Machine-learning estimates, not calculations

## α-Al2O3, substitutional Ca on the Al site with substitutional As on the O site as its nearest neighbour
surrogate HSE06 results
remark: shallow levels aren't counted
+5/+4 transition level relative to the CBM (downward): 7.96 eV

## ferroelectric orthorhombic HfO2, single Cd atom replacing Hf with S substituting for O as its nearest neighbour
estimated HSE06 results
remark: shallow levels aren't counted
ε(-2/-3) measured down from the conduction band edge: 0.01 eV

## monoclinic ZrO2, complex of La substituting for Zr and substitutional Zn on the Zr sublattice
ML-predicted HSE06 results
remark: shallow levels aren't counted
transition level below conduction band (+1/0): 4.85 eV

## 3C-SiC, nearest-neighbor pair of a Sc_C substitution and substitutional B on the Si sublattice
ML-HSE06 results
remark: shallow levels aren't counted
transition level below conduction band (+1/0): 1.18 eV

## silicon, substitutional cadmium on the silicon sublattice next to zinc in place of one silicon atom
surrogate HSE06 results
remark: shallow levels aren't counted
CBM-referenced depth of ε(-1/-2): 0.28 eV

## diamond, Al at a site normally held by C and an extra O atom between lattice sites on neighbouring sites
surrogate HSE06 results
remark: shallow levels aren't counted
distance of the 0/-1 level below the conduction band: 3.26 eV